Output of a DFT surrogate for possibly hypothetical materials (not simulated directly):

We ran ML-DFT (r2SCAN) on a GaMg electrode on a-Al2O3 (remark: a learned potential made the glass) and found that its work of separation W_sep without relaxation is 1.56 J m-2.

When a largely disordered Hf3Ta electrode on a-HfO2 is calculated with ML-DFT (r2SCAN) (remark: a learned potential made the glass), the work of separation W_sep without relaxation is 4.21 J m-2.

We ran ML-DFT (r2SCAN) on an AlRu electrode on a-Al2O3 (remark: a learned potential made the glass) and found that its work of separation W_sep without relaxation is 1.95 J m-2.

When a Tl3Ta electrode on a-Al2O3 is calculated with ML-DFT (r2SCAN) (remark: a learned potential made the glass), the work of separation W_sep without relaxation is 0.37 J m-2.

When a MnPt electrode on a-SiO2 is calculated with ML-DFT (r2SCAN) (remark: a learned potential made the glass), the work of separation W_sep without relaxation is 0.81 J m-2.

When a largely disordered LaSr electrode on a-HfO2 is calculated with ML-DFT (r2SCAN) (remark: a learned potential made the glass), the work of separation W_sep without relaxation is 3.20 J m-2.

When a W3Ti electrode on a-ZrO2 is calculated with ML-DFT (r2SCAN) (remark: a learned potential made the glass), the work of separation W_sep without relaxation is 3.66 J m-2.

When crystalline MoPd on amorphous ZrO2 is calculated with ML-DFT (r2SCAN) (remark: a learned potential made the glass), the work of separation W_sep without relaxation is 2.40 J m-2.

When a crystalline MoNb electrode on a-HfO2, with 4.5 O/nm² at the interface is calculated with ML-DFT (r2SCAN) (remark: a learned potential made the glass), the work of separation W_sep without relaxation is 2.86 J m-2.

We ran ML-DFT (r2SCAN) on crystalline Ta3HfC4 on amorphous ZrO2 with 2 O/nm² between them (remark: a learned potential made the glass) and found that its work of separation W_sep without relaxation is 4.13 J m-2.

When a BaTl electrode on a-SiO2 is calculated with ML-DFT (r2SCAN) (remark: a learned potential made the glass), the work of separation W_sep without relaxation is 1.88 J m-2.

When a crystalline W3VC4 electrode on a-HfSiO4 is calculated with ML-DFT (r2SCAN) (remark: a learned potential made the glass), the work of separation W_sep without relaxation is 0.83 J m-2.